Q: What does ML-r²SCAN give for Al2In4As3N3 in Cm?
A: The pressure coefficient of the band gap dE_g/dP is 43 meV/GPa.

Q: What does ML-r²SCAN+rVV10 give for Sr4Ge4Te3Se9 in C2/m, no. 12?
A: The pressure coefficient of the band gap dE_g/dP is -63 meV/GPa.

Q: What does ML-r²SCAN give for La8Sb8MoW7O48 in P-3, no. 147?
A: The pressure coefficient of the band gap dE_g/dP is -41 meV/GPa.

Task: estimate the ML-r²SCAN+U+rVV10 result for NH4Co(HCO2)Br2 in C2/c, no. 15.
Answer: pressure coefficient of the band gap dE_g/dP -38 meV/GPa

Task: estimate the ML-r²SCAN+rVV10 result for NdMgInSe3 in Cmcm, no. 63 (remark: 4f levels left out).
Answer: pressure coefficient of the band gap dE_g/dP -145 meV/GPa

Task: estimate the ML-r²SCAN+U result for SrSb2O4 in P4/ncc, no. 130.
Answer: pressure coefficient of the band gap dE_g/dP -63 meV/GPa

Task: estimate the ML-r²SCAN result for Pt4SeS3 in P-4m2, no. 115.
Answer: pressure coefficient of the band gap dE_g/dP 20 meV/GPa

Task: estimate the ML-r²SCAN result for Mg2Ta2ZnO8 in I4_1/acd, no. 142.
Answer: pressure coefficient of the band gap dE_g/dP -1 meV/GPa

Task: estimate the ML-r²SCAN+rVV10 result for C7H3SbO4Zn in Pna2_1, no. 33.
Answer: pressure coefficient of the band gap dE_g/dP -136 meV/GPa

Q: What does ML-r²SCAN+rVV10 give for CaN2F12 in I-43m, no. 217?
A: The pressure coefficient of the band gap dE_g/dP is -22 meV/GPa.

Task: estimate the ML-r²SCAN result for 2H delafossite silver aluminum oxide.
Answer: pressure coefficient of the band gap dE_g/dP 13 meV/GPa

Q: What does ML-r²SCAN give for Ca3GeAsS8 in P3m1, no. 156?
A: The pressure coefficient of the band gap dE_g/dP is -12 meV/GPa.

Q: What does ML-r²SCAN give for LiAl2O4H in R-3m, no. 166?
A: The pressure coefficient of the band gap dE_g/dP is 65 meV/GPa.

Task: estimate the ML-r²SCAN result for Sr2MgGa3B3O18 in P312.
Answer: pressure coefficient of the band gap dE_g/dP 10 meV/GPa

Q: What does ML-r²SCAN give for SrCaRu2S8 in P-3m1, no. 164?
A: The pressure coefficient of the band gap dE_g/dP is -21 meV/GPa.

Task: estimate the ML-r²SCAN+U result for Mn2HgBiTeO9 in I212121.
Answer: pressure coefficient of the band gap dE_g/dP 3 meV/GPa

Task: estimate the ML-r²SCAN result for SrZnZr2O6 in Cmmm.
Answer: pressure coefficient of the band gap dE_g/dP 3 meV/GPa

Q: What does ML-r²SCAN+rVV10 give for AcPSe4 in P-6, no. 174?
A: The pressure coefficient of the band gap dE_g/dP is -96 meV/GPa.

Q: What does ML-r²SCAN give for Fr2Mo3O10 in C2/c?
A: The pressure coefficient of the band gap dE_g/dP is -16 meV/GPa.

Q: What does ML-r²SCAN give for Ba2Ra6Y4Tm6O23 in Pmma, no. 51 (remark: 4f levels left out)?
A: The pressure coefficient of the band gap dE_g/dP is 7 meV/GPa.

Q: What does ML-r²SCAN give for Na2KGaP2 in Cmce?
A: The pressure coefficient of the band gap dE_g/dP is 97 meV/GPa.

Q: What does ML-r²SCAN give for Sr3P3N7 in P2/c?
A: The pressure coefficient of the band gap dE_g/dP is 15 meV/GPa.

Task: estimate the ML-r²SCAN result for K2SnSi3O9 in R3, no. 146.
Answer: pressure coefficient of the band gap dE_g/dP 82 meV/GPa

Task: estimate the ML-r²SCAN result for Rb2Li14Pb3O14 in Immm.
Answer: pressure coefficient of the band gap dE_g/dP 53 meV/GPa

Task: estimate the ML-r²SCAN+rVV10 result for MnAl3GaSb4Se in P3m1, no. 156.
Answer: pressure coefficient of the band gap dE_g/dP -13 meV/GPa

Q: What does ML-r²SCAN give for SrAl2SiN4 in I-42m?
A: The pressure coefficient of the band gap dE_g/dP is 14 meV/GPa.

Task: estimate the ML-r²SCAN result for LaGaOS2 in Pca21.
Answer: pressure coefficient of the band gap dE_g/dP -58 meV/GPa

Task: estimate the ML-r²SCAN result for Ag2NbO2(AsO4) in C2/m, no. 12.
Answer: pressure coefficient of the band gap dE_g/dP -5 meV/GPa

Q: What does ML-r²SCAN give for Ba9Si6Cl2O22 in Fmm2, no. 42?
A: The pressure coefficient of the band gap dE_g/dP is 36 meV/GPa.

Task: estimate the ML-r²SCAN+rVV10 result for AsSe3S3 in P3m1.
Answer: pressure coefficient of the band gap dE_g/dP -146 meV/GPa

Q: What does ML-r²SCAN+rVV10 give for DyCs2S6 in P42/m (remark: 4f levels left out)?
A: The pressure coefficient of the band gap dE_g/dP is -27 meV/GPa.

Task: estimate the ML-r²SCAN+rVV10 result for SrYTe2F in P4/mmm, no. 123.
Answer: pressure coefficient of the band gap dE_g/dP -42 meV/GPa